orthorhombic N4 Pb1 Si1 Zn2 (Pmn21, no. 31); ML-r2SCAN; mh*: 1.14 m_e